ML-r2SCAN gives orthorhombic Ti2MnFe3Sb3 (space group Amm2) an elastic shear modulus of 44 GPa. ML-r2SCAN+rVV10 gives monoclinic Cs2NbSeS2 (space group C2/m) an elastic shear modulus of 6 GPa. ML-r2SCAN predicts that monoclinic Ba3Mg4Zn4 (space group C2/m) has an elastic shear modulus of 11 GPa. ML-r2SCAN predicts that TlBa2BiO6 (space group P21/c) has an elastic shear modulus of 44 GPa. ML-r2SCAN predicts that hexagonal Zr2Sc2Te3N (space group P63/mmc) has an elastic shear modulus of 58 GPa. ML-r2SCAN+rVV10 predicts that In3Sn4 (space group R-3m) has an elastic shear modulus of 15 GPa. ML-r2SCAN+rVV10 predicts that tetragonal Ac3SnTe2 (space group I4/mmm) has an elastic shear modulus of 27 GPa. ML-r2SCAN+U gives triclinic Ta3Mn11NbO21 (space group P-1) an elastic shear modulus of 53 GPa. ML-PBEsol predicts that tetragonal Al3Zr8Zn5Te8 (space group P-4m2) has an elastic shear modulus of 46 GPa. ML-r2SCAN gives Sr2AlIr3 (space group P3m1) an elastic shear modulus of 37 GPa. ML-r2SCAN predicts that orthorhombic RaThInP3 (space group Cmcm) has an elastic shear modulus of 29 GPa. ML-r2SCAN predicts that hexagonal Ti3CSe (space group P63mc) has an elastic shear modulus of 88 GPa.